Crystal; Symmetry; Case; Method; Remark; Result
Ba₂AlSbS₅; Pnma; -; ML-r2SCAN and r2SCAN+rVV10; -; static permittivity 11.9
TiAl13GaO23; P21/c; Ti on Al's site, in the growth that favours it most; ML-r2SCAN with HSE06 band edges; further charges may be stable; formation energy with Fermi level in mid gap -0.92 eV
Bi2Sn2O7; Fd-3m; -; an ML model of an optimally tuned hybrid with spin-orbit coupling; -; estimated band gap 3.79 eV
Cmc21 K2S3(010) on Fd-3m Si(100); -; -; ML-r2SCAN+rVV10 with HSE06 band edges; -; valence offset (film less substrate) -1.06 eV